| Formula | Space group | Case | Theory | Median phonon lifetime (heat-carrying modes) [ps] |
|---|---|---|---|---|
| FeHSe2 | Pca21, No. 29 | at 300 K | ML-r2SCAN+rVV10 | 12.8 |
| BaGa4Nb2O12 | I4/m | at 300 K | ML-r2SCAN | 9.4 |